Within ML-r²SCAN+U, HfZr7Mo8O32 in I-42m, tetragonal is found to have a density of states effective mass for electrons of 1.67 mₑ.

Y2Cd3B4O12 in P21/m, monoclinic was studied in ML-r2SCAN, where its density of states effective mass for electrons equals 0.51 mₑ.

Within ML-r²SCAN+rVV10, Si14H13NO7 in R-3m, rhombohedral is found to have a density of states effective mass for electrons of 3.0 mₑ.

AgMgCoH6 in F-43m was studied in ML-r2SCAN, where its density of states effective mass for electrons equals 1.26 mₑ.

C6H3AlN2O5 in R3, rhombohedral was studied in ML-r²SCAN+rVV10, where its density of states effective mass for electrons equals 10.9 mₑ.

Ti3V2Nb(PO4)6 in R3 was studied in ML-r²SCAN+U, where its density of states effective mass for electrons equals 15.7 mₑ.

Tl2BiInCl6 in R3, rhombohedral was studied in ML-r²SCAN+rVV10, where its density of states effective mass for electrons equals 1.99 mₑ.

Cr2AsPO7 in Pnc2, orthorhombic was studied in ML-r²SCAN+U, where its density of states effective mass for electrons equals 3.8 mₑ.

Within ML-r²SCAN+U, SrMn(AsO4)2 in C2/m, monoclinic is found to have a density of states effective mass for electrons of 13.0 mₑ.

Within ML-r²SCAN+rVV10, Rb2ScSbS4 in P2/m, monoclinic is found to have a density of states effective mass for electrons of 0.87 mₑ.

Ag2PtI3Br3 in C2 was studied in ML-r²SCAN+rVV10, where its density of states effective mass for electrons equals 1.73 mₑ.

Tl2Hg3Cl8 in C2/m was studied in ML-r²SCAN+U+rVV10, where its density of states effective mass for electrons equals 0.97 mₑ.

elpasolite Rb2NaErF6 was studied in ML-r2SCAN, where its density of states effective mass for electrons equals 0.50 mₑ.

Within ML-r²SCAN+rVV10, CsDyMgSe3 in Cmcm, orthorhombic is found to have a density of states effective mass for electrons of 1.12 mₑ.

K2Ag2GeS4 in Fddd, orthorhombic was studied in ML-r2SCAN, where its density of states effective mass for electrons equals 0.36 mₑ.

Within ML-r²SCAN+rVV10, Sr3SiI2 in Fddd, orthorhombic is found to have a density of states effective mass for electrons of 0.72 mₑ.

Sc2TiO5 in C2/m, monoclinic was studied in ML-r²SCAN+U, where its density of states effective mass for electrons equals 3.8 mₑ.

Within ML-r²SCAN+rVV10, CsNaAg2Po2 in P-3m1, trigonal is found to have a density of states effective mass for electrons of 0.073 mₑ.

C26H22NiN4O10 in P-1, triclinic was studied in ML-r²SCAN+rVV10, where its density of states effective mass for electrons equals 5.5 mₑ.

Within ML-r²SCAN+rVV10, SnGe2Se3 in P21/m, monoclinic is found to have a density of states effective mass for electrons of 0.54 mₑ.

Cu2CdGeSeS3 in Cm was studied in ML-r2SCAN, where its density of states effective mass for electrons equals 0.119 mₑ.

Within ML-r²SCAN+rVV10, Cs5NaBr6 in C2/m, monoclinic is found to have a density of states effective mass for electrons of 0.36 mₑ.

AmMo(AsO4)2 in C2/m was studied in ML-r²SCAN+U, where its density of states effective mass for electrons equals 7.9 mₑ.

Within ML-r²SCAN+rVV10, KTl2BiCl6 in R-3, rhombohedral is found to have a density of states effective mass for electrons of 1.35 mₑ.